| crystal | symmetry | theory | low-frequency dielectric constant |
|---|---|---|---|
| WCo3CdRa3F17 | #15 | ML-r²SCAN+U and HSE06 | 9.6 |